| Crystal | Space group | Method | E_coh [eV per atom] |
|---|---|---|---|
| V₂OCl₈ | P2/c | ML-r²SCAN+rVV10 | 3.57 |
| Ni₆Sc₆La₃As₈O₄ | R3 | ML-r²SCAN | 5.43 |
| Zn4GaFe5 | R3m | ML-r²SCAN+rVV10 | 3.36 |
| Rh₅PdTi | P4/mmm | ML-r²SCAN | 5.49 |
| CsY2BiO6 | R-3 | ML-r²SCAN | 5.28 |
| GaSn₂Sc₃ | P4/mmm | ML-r²SCAN | 4.20 |
| Be₄AlC₂HS | P6₃mc | ML-r²SCAN | 4.67 |
| CoNiO₂ | R3̄m | ML-r²SCAN | 4.84 |
| Rh₅MnTi₂ | Pbam | ML-r²SCAN | 5.68 |
| Ni₇ScCeS₄ | P3̄1m | ML-r²SCAN+rVV10 | 5.08 |
| Hf₃Sn₂CW | P2₁/m | ML-r²SCAN | 6.37 |
| TcReC₂ | Pnma | ML-r²SCAN | 7.11 |
| Mg₆Zr₂AgGe₂Pd₅ | P3m1 | ML-r²SCAN | 3.90 |
| Ta3Al2Fe | P4/mmm | ML-r²SCAN | 6.18 |
| PtRhMoV | Pmmm | ML-r²SCAN | 5.76 |
| Ga₃Zn₂AlGe₂Sb₈ | Pna2₁ | ML-r²SCAN+rVV10 | 3.04 |
| Mg₃RbSe₆ | R3̄ | ML-r²SCAN | 3.10 |
| Hf₉Ta₈SrN₁₈ | P3̄1m | ML-r²SCAN | 7.38 |
| MoTl₂Se₂F | P2₁/m | ML-r²SCAN | 3.56 |
| ZnTaC4 | P6/mmm | ML-r²SCAN | 6.53 |
| Pt₄CaO₅ | I4/m | ML-r²SCAN+rVV10 | 5.04 |
| Ag₂Ba₂NaKPo₂Te₄ | Pmmn | ML-r²SCAN+rVV10 | 3.38 |
| CdMgPo₂ | P4̄2₁m | ML-r²SCAN+rVV10 | 2.47 |
| Sr2Pd6InPb | I4/mcm | ML-r²SCAN | 3.86 |
| C₁₀H₁₁CdNO₈ | P1̄ | ML-r²SCAN+rVV10 | 4.86 |
| C₃₂H₃₂Br₂Ba₄Pd | P1̄ | ML-r²SCAN+rVV10 | 5.04 |
| Nb₂LiNaTe₄ | P3̄m1 | ML-r²SCAN | 3.84 |
| Ru₅In₂Cr₅MgY | Pmc2₁ | ML-r²SCAN | 4.30 |
| Ta₂CSb₂ | R3̄m | ML-r²SCAN+rVV10 | 6.29 |
| Re₂ScZrB₂₅ | Pm | ML-r²SCAN | 6.48 |
| La31TaSb2 | P6mm | ML-r²SCAN | 4.13 |
| FeRb₂P₃O₁₀ | C2/m | ML-r²SCAN | 5.17 |